Neural-network predictions for materials that may not exist:

At the ML-r2SCAN meta-GGA level, the (10-11) surface of WGeMo (P3m1) shows a surface energy per unit area of 2.01 J/m².
At the ML-r2SCAN meta-GGA level, an In2IrCa8(001) slab (No. 12) shows a surface energy per unit area of 0.59 J/m².